ML-HSE06 hybrid DFT predicts that an arsenic atom occupying a selenium lattice site in Ag2La2O2TeSe (space group P4mm, #99) (remark: further charges may be stable) has a (0/-) thermodynamic transition level above the valence band edge of 0.47 eV. ML-DD-RSH-CAM predicts that a vanadium atom occupying a tantalum lattice site in TaSr2N3 (space group C2/c, #15) (remark: further charges may be stable) has a (0/-) thermodynamic transition level above the valence band edge of 3.29 eV. ML-HSE06 hybrid DFT predicts that V vacancy in V7S8ClO30F22 (space group R3m) (remark: further charges may be stable) has a (0/-) thermodynamic transition level above the valence band edge of 1.74 eV. ML-r2SCAN+rVV10 with HSE06 band edges gives a lithium atom occupying a cadmium lattice site in Cd2TeSe (space group P-4m2, #115) (remark: further charges may be stable) a (0/-) thermodynamic transition level above the valence band edge of 0.04 eV. ML-DD-RSH-CAM gives a tin-on-sulfur antisite defect in SnCrAgS3 (space group Cmcm, #63) (remark: further charges may be stable) a (0/-) thermodynamic transition level above the valence band edge of 0.76 eV. ML-r2SCAN with HSE06 band edges predicts that a fluorine atom occupying a selenium lattice site in Rh2Ge3Se3 (space group R-3, #148) (remark: further charges may be stable) has a (0/-) thermodynamic transition level above the valence band edge of 0.64 eV. ML-DD-RSH-CAM predicts that an iron atom occupying a magnesium lattice site in MgSr3Sb2O9 (space group P63/mmc, #194) (remark: further charges may be stable) has a (0/-) thermodynamic transition level above the valence band edge of 5.98 eV. ML-PBE0 gives a zirconium atom occupying a lutetium lattice site in Lu2O3 (space group R-3c, #167) (remark: further charges may be stable) a (0/-) thermodynamic transition level above the valence band edge of 6.03 eV. ML-HSE06 hybrid DFT predicts that a vanadium monovacancy in vanadocene (C10H10V) (remark: further charges may be stable) has a (0/-) thermodynamic transition level above the valence band edge of 2.42 eV. ML-r2SCAN with HSE06 band edges predicts that a magnesium atom occupying a scandium lattice site in Sc2SeS2 (space group Immm, #71) (remark: further charges may be stable) has a (0/-) thermodynamic transition level above the valence band edge of 0.07 eV. ML-r2SCAN with HSE06 band edges gives a tungsten atom occupying a niobium lattice site in corundum-type Nb2Mg4O9 (remark: further charges may be stable) a (0/-) thermodynamic transition level above the valence band edge of 4.54 eV. ML-r2SCAN+rVV10 with HSE06 band edges gives a fluorine atom occupying a sulfur lattice site in ZnCd2Se2S (space group Cmc21, #36) (remark: further charges may be stable) a (0/-) thermodynamic transition level above the valence band edge of 1.85 eV.